Values estimated by a neural network for real and hypothetical materials (not calculations):

Calculations on calcium magnesium tin selenide (CaMgSn₂Se₄) in No. 166 with ML-r2SCAN+rVV10 yield a bulk modulus of 57 GPa.
With ML-r2SCAN+rVV10, we obtain for amorphous Sb37Si14Se49 (remark: a learned potential made the glass) a Young's modulus of 18.7 GPa.
With ML-r2SCAN+rVV10 with HSE06 band edges, we obtain for Fddd TiGe2(010) on F-43m TbNiSb(110) (remark: this method failed a lab check; 4f levels left out) an electron barrier of 0.12 eV.
With ML-DFT (r2SCAN), we obtain for a (111̄) slab of rubidium aluminum oxide (Rb₃AlO₃) in No. 12 an ionization energy of 2.70 eV.
Calculations on a (102) slab of cadmium indium selenide (CdIn₂Se₄) in No. 121 with an ML model of the study of adsorption in HSE06+D4 (starting from r2SCAN+rVV10's structures) yield an adsorption energy of O by HSE06+D4 of 2.30 eV.
Calculations on Pd3Sn on ZnTe(001) with ML-DFT (r2SCAN) yield an interface energy of 0.79 J/m².
Calculations on a film of ScPd₂Ga on 4H-SiC (0001̄) with ML-DFT (r2SCAN) yield an interface energy of 1.42 J/m².
Calculations on a film of tetragonal BaSe₃ (100) on rhombohedral InGaZnO₄ (112̄0) with ML-r2SCAN+rVV10 (remark: this method failed a lab check) yield a work of separation of 0.71 J/m².
With ML-r2SCAN+rVV10, we obtain for amorphous In₀.₆₃Hf₀.₃₇O₁.₆₈₅ (remark: a learned potential made the glass) a density of 7.86 g/cm³.
Calculations on a (0001) slab of nickel tin molybdenum oxide (NiSnMoO₆) in No. 163 (from the bulk band edges) with ML-hybrid DFT (HSE06) yield an ionization energy of 8.53 eV.
With ML-r2SCAN+rVV10 with HSE06 band edges, we obtain for tetragonal SrWO₄ (001) covered by tetragonal PrSF (001) (remark: 4f levels left out) a valence offset (film less substrate) of 2.25 eV.
Calculations on Pnnm InS(010) on Fd-3m Ge(110), fit 2 with ML-r2SCAN+rVV10 with HSE06 band edges yield a valence offset (film less substrate) of -1.19 eV.
With ML-r2SCAN+rVV10, we obtain for the VSe₂/1L-MoSSe (S side down) junction a unrelaxed work of separation of 0.31 J/m².
With ML-DFT (r2SCAN), we obtain for Zn15BiPt8Rh12 in Cmmm a predicted band gap of 0.00 eV.
Calculations on zirconium cobalt silicide (ZrCo₃Si₂) in No. 12 with ML-DFT (r2SCAN) yield a plasma frequency of 1.88 eV.
With ML-r2SCAN+rVV10, we obtain for monolayer PdSe2 on Rh(100) a unrelaxed work of separation of 3.09 J/m².